Rough figures, taken from calculations and perturbed at random

Within approximate HSE06, a complex of Al replacing a Si atom and a Fe atom at an interstitial site in diamond cubic Si is found to have a charge-neutral pair binding energy of 1.69 eV.
The nearest-neighbour pair of Zr occupying one Hf site and W occupying one Hf site in monoclinic HfO2 was studied in approximate HSE06, where its binding energy (positive if they attract) (between neutral defects) equals -0.36 eV.